formula; space group; functional; estimated least direct gap with spin-orbit coupling [eV]
C₆H₁₂Cl₄Hg₂N₄; Fddd; ML-hybrid DFT (HSE06); 3.88